Estimated by a model fitted to DFT

estimated HSE06 gives the Mn_B-Si_B complex in bulk hexagonal BN (remark: shallow levels aren't counted) a ε(0/-1) above the valence band maximum of 4.1 eV.
estimated HSE06 predicts that a complex of Cd on the Al site and N at an O site in theta-Al2O3 (remark: shallow levels aren't counted) has an energy of the 0/-1 transition above the valence band top of 2.17 eV.
ML-predicted HSE06 predicts that a complex of Ba substituting for Zr and Ti replacing a Zr atom in baddeleyite (ZrO2) (remark: shallow levels aren't counted) has a -2/-3 level relative to the VBM of 4.38 eV.
estimated HSE06 predicts that a complex of one W atom in place of a host Mo atom and Ca substituting for Mo at nearest-neighbour separation in 2H-MoS2 (P63/mmc) (remark: shallow levels aren't counted) has a thermodynamic charge transition level (0/-1) from the valence band of 0.23 eV.
estimated HSE06 predicts that a lithium atom occupying a calcium site paired with an extra, interstitial hydrogen atom in fluorite CaF2 (remark: shallow levels aren't counted) has a transition level above valence band (0/-2) of 6.83 eV.
surrogate HSE06 gives the nearest-neighbour configuration of Si on the N sublattice and Sn substituting for Si in beta-Si3N4 (remark: shallow levels aren't counted) a +3/+2 charge-state transition energy above the VBM of 1.05 eV.
surrogate HSE06 predicts that the Ti_Mg-Ti_Mg pair in MgO (Fm-3m) (remark: shallow levels aren't counted) has a location of ε(+4/+3) above the valence band edge of 2.11 eV.
ML-HSE06 predicts that the Si_O-Be_i pair in ferroelectric orthorhombic HfO2 (remark: shallow levels aren't counted) has a +2/0 level relative to the VBM of 2.85 eV.
ML-estimated HSE06 gives Ga in place of one W atom next to substitutional Si on the W sublattice in 2H-WSe2 (remark: shallow levels aren't counted) an energy of the -2/-3 transition above the valence band top of 0.94 eV.
ML-HSE06 predicts that a complex of the Y_Ge substitutional defect and Ga on the Ge sublattice at nearest-neighbour separation in zinc-blende SiGe (an ordered alloy) (remark: shallow levels aren't counted) has a transition level above valence band (-1/-2) of 0.65 eV.
ML-predicted DFT-HSE06 predicts that a fluorine-for-oxygen substitution adjacent to a vanadium interstitial defect in alpha-SnO (P4/nmm, #129) (remark: shallow levels aren't counted) has a charge-state transition level (+3/+2) referenced to the VBM of 0.25 eV.
estimated HSE06 predicts that gallium on the oxygen site next to a gallium atom occupying a zinc site in B4 ZnO (remark: shallow levels aren't counted) has a position of the +2/0 level above the VBM of 1.15 eV.
estimated HSE06 predicts that a single B atom replacing C directly beside interstitial Cl in diamond (C) (remark: shallow levels aren't counted) has a (0/-1) level measured from the valence band maximum of 4.29 eV.
estimated HSE06 predicts that the N_O-F_i pair in rutile SnO2 (remark: shallow levels aren't counted) has a E(+2/+1) − E_VBM of 1.11 eV.
ML-HSE06 predicts that a nearest-neighbor pair of interstitial H and interstitial C in wurtzite GaN (P63mc) (remark: shallow levels aren't counted) has a transition level above valence band (+1/0) of 2.12 eV.
ML-HSE06 gives a complex of tantalum in place of one silicon atom and yttrium on the silicon site in Si2N2O (Cmc21) (remark: shallow levels aren't counted) an energy of the +1/0 transition above the valence band top of 0.84 eV.
ML-estimated HSE06 predicts that Ag in place of one Sr atom next to Sc replacing a Ti atom in tetragonal SrTiO3 (remark: shallow levels aren't counted) has a thermodynamic 0/-1 level above the valence band of 0.55 eV.
estimated HSE06 predicts that a Ni_i interstitial beside a silver atom occupying a silicon site in diamond cubic Si (remark: shallow levels aren't counted) has a +1/0 level relative to the VBM of 0.2 eV.
ML-estimated HSE06 predicts that a complex of a Nb atom occupying a Ga site and an O interstitial in β-Ga2O3 (remark: shallow levels aren't counted) has a ε(+2/0) referenced to the valence band edge of 2.14 eV.
surrogate HSE06 gives Ge substituting for Si next to a C atom at an interstitial site in α-quartz SiO2 (P3221) (remark: shallow levels aren't counted) a +1/0 charge-state transition energy above the VBM of 3.31 eV.
ML-estimated HSE06 predicts that Cl on the N sublattice and one O atom in place of a host N atom on neighbouring sites in 2H-AlN (remark: shallow levels aren't counted) has an energy of the +3/+1 transition above the valence band top of 3.8 eV.
ML-predicted HSE06 gives a complex of an As_In substitution and P at an In site in zinc-blende InP (F-43m) (remark: shallow levels aren't counted) a thermodynamic charge transition level (+2/+1) from the valence band of 0.94 eV.
ML-predicted HSE06 predicts that the Sb_Zn-K_i complex in zinc-blende ZnTe (remark: shallow levels aren't counted) has a thermodynamic +2/+1 level above the valence band of 0.89 eV.
estimated HSE06 gives the C_O-W_Zr complex in HfZrO4 (Pc) (an ordered alloy) (remark: shallow levels aren't counted) a thermodynamic charge transition level (0/-1) from the valence band of 4.18 eV.
ML-estimated HSE06 predicts that a nearest-neighbor pair of substitutional titanium on the tungsten sublattice and a magnesium atom occupying a tungsten site in 2H-WS2 (P63/mmc) (remark: shallow levels aren't counted) has a thermodynamic charge transition level (0/-1) from the valence band of 0.06 eV.
ML-HSE06 gives interstitial Fe as a nearest neighbour of one S atom in place of a host Si atom in 4H-SiC (remark: shallow levels aren't counted) a +2/+1 level relative to the VBM of 1.62 eV.
surrogate HSE06 gives a nearest-neighbor pair of Y in place of one Ga atom and Cu at a Ga site in cubic GaAs (remark: shallow levels aren't counted) a transition level above valence band (0/-1) of 0.22 eV.
ML-estimated HSE06 gives the Mn_Hf-P_Si complex in hafnon (HfSiO4) (remark: shallow levels aren't counted) a (+2/+1) level measured from the valence band maximum of 0.76 eV.
ML-HSE06 predicts that a missing B atom next to an extra, interstitial Na atom in cubic BAs (remark: shallow levels aren't counted) has a transition level above valence band (+1/0) of 0.05 eV.
ML-predicted HSE06 gives As at a La site paired with the La vacancy in hexagonal La2O3 (remark: shallow levels aren't counted) a ε(-1/-3) referenced to the valence band edge of 2.96 eV.